## Zr5ScCo4Sn4C (I-42m)
ML-DFT (r2SCAN) results
estimated band gap: 0.0 eV